- ZnBa4O5 in C2/m, no. 12, (31-2) face: ML-DFT-r2SCAN specific surface energy 0.4 J m-2
- Ce3SbTe6 in Cmc21, no. 36, (131) face: ML-r2SCAN+rVV10 specific surface energy 0.5 J m-2
- LaTeF in P63mc, (10-13) surface: ML-r2SCAN+rVV10 specific surface energy 0.7 J m-2
- Lu2BeC2O8 in I41/acd, no. 142, (001) face: ML-DFT-r2SCAN specific surface energy 0.9 J m-2
- Rh4La2CaSrSe14 in I4/mmm, no. 139, (310) face: ML-DFT-r2SCAN specific surface energy 0.6 J m-2
- GaPt2Hf2Sb in I-42d, no. 122, (112) face: ML-DFT-r2SCAN specific surface energy 1.8 J m-2
- Cd2Ge3O8 in P63mc, no. 186, (0001) face: ML-DFT-r2SCAN specific surface energy 0.8 J m-2
- GaAg2SrGe in Imm2, no. 44, (132) face: ML-DFT-r2SCAN specific surface energy 0.8 J m-2
- SnCuTi in P63/mmc, no. 194, (10-10) face: ML-DFT-r2SCAN specific surface energy 1.5 J m-2
- Mg2Ge4Bi5Sb in P4mm, no. 99, (103) face: ML-DFT-r2SCAN specific surface energy 0.4 J m-2
- Li4ZnTeO6 in C2, (001) surface: ML-DFT-r2SCAN specific surface energy 0.9 J m-2
- ZnTeO4 in P21/c, (11-1) surface: ML-DFT-r2SCAN specific surface energy 1.0 J m-2